1. CoAl(110) on BaO-ended BaZrO3(001) (cubic perovskite structure): ML-r2SCAN+rVV10 (remark: this method failed a lab check) interfacial work of separation 0.8 J/m2
2. OsLu on amorphous ZrO2 with 2 O/nm² between them: ML-r²SCAN (remark: a learned potential made the glass) work per unit area to separate the interface without relaxation 4.4 J/m2
3. β-Al0.75In0.25GaO3/β-Al0.75Ga1.25O3 on β-Al0.25In0.25Ga1.5O3(010): an ML model of a dielectric-dependent hybrid with spin–orbit coupling (remark: this method failed a lab check) valence band discontinuity ΔEv (positive if higher in β-Al0.75In0.25GaO3) 0.0 eV
4. Zr25Ti5Fe4Cu6 (P-4m2): ML-r²SCAN bare plasma frequency ωpl 1.7 eV
5. Ca2RuO6 (P42/mnm): ML-PBEsol+U static dielectric constant ε0 26
6. Cs2ZrI2Br4 (I4/mmm): ML-r2SCAN+rVV10 CBM effective mass 1.9 m_e
7. W(100) contact to single-layer arsenene: ML-r2SCAN+rVV10 energy per unit area to separate the interface into unrelaxed slabs 5.2 J/m2
8. amorphous Sc84Al8Ta8 oxide: ML-r²SCAN (remark: a learned potential made the glass) εs 20
9. CrGa4 (I4/m), neutral Cr vacancy, Cr-rich: ML-r²SCAN E_f 1.0 eV
10. Na2Cd3Cl8 (C2/m): ML-r2SCAN+rVV10 heat of formation -1.6 eV/atom
11. YScFe2Te2O12 (P3): ML-r2SCAN+U CBM effective mass 12 m_e
12. amorphous Se0.53Ge0.19Te0.17Si0.11: ML-r2SCAN+rVV10 (remark: a learned potential made the glass) Young's modulus E 15 GPa
13. Ni3(PO4)2·8H2O (C2/m), (31-2) surface: ML-r2SCAN+U+rVV10 surface energy σ 0.6 J/m2
14. CuPd(SO4)2 (101) surface (C2/m), from the bulk band edges: ML-HSE ionization potential 8.5 eV
15. LaBiOS2 (010) surface (Pmn21): ML-r²SCAN ionization potential 5.4 eV
16. NiAl(110)/In2O3(110) (bixbyite type) interface: ML-r2SCAN+rVV10 (remark: this method failed a lab check) interfacial work of separation 1.9 J/m2
17. Au (Fm-3m), dilute Cu solute: ML-r²SCAN enthalpy of solution from the pure element 0.0 eV
18. pentafluorophenylsilver (112) surface (Cmcm): ML-r2SCAN+rVV10 surface energy σ 0.2 J/m2
19. Ir(111)/olivine-type BeAl2O4(100) interface: ML-r2SCAN+rVV10 with HSE06 band edges electron barrier height 5.7 eV
20. amorphous As0.49S0.43Sb0.08: an ML model of a learned potential ρ 3.6 g/cc
21. distorted perovskite calcium hafnium sulfide, Si_Hf center: ML-HSE (remark: further charges may be stable) charge-state transition level (1+/0) referenced to the VBM 0.2 eV
22. 4H-SiC/B2Ca2O5 interface: ML-r2SCAN with hybrid band edges (remark: a learned potential made the glass; this method failed a lab check) conduction band discontinuity ΔEc (positive if higher in B2Ca2O5) 1.0 eV
23. Ga9Al7O24 (P1): ML-r²SCAN (remark: without LO-TO splitting) top zone-centre optical mode 819 cm^-1
24. Lu2O2Te (I4/mmm): ML-r2SCAN+U heat of formation -3.2 eV/atom